Every entry in this file is a machine-learned estimate of what the listed functional would return, not a calculated or measured result. Some random noise has been added.

Based on ML-predicted DFT-HSE06, the pair binding strength (energy by which the neutral pair lies below its separate neutral constituents) for 1L tungsten disulfide with substitutional O on the S site sitting right next to the Pd adatom is estimated at 0.72 eV.
Our ML-predicted DFT-HSE06 estimate of the binding energy of the complex for neutral defects (isolated defects minus complex) for N on O's site next to interstitial O in alpha-SnO (P4/nmm) is 0.1 eV.
Within ML-predicted DFT-HSE06, the pair binding energy for B occupying one Mo site paired with an extra W atom on the monolayer at nearest-neighbour distance in 1L molybdenum diselenide (remark: all defects neutral) comes to 4.04 eV.
The ML-predicted DFT-HSE06 result for the binding energy (positive if they attract) (between neutral defects) of Bi on S's site next to Si on S's site in 2H-MoS2 (P63/mmc) is 0.32 eV.
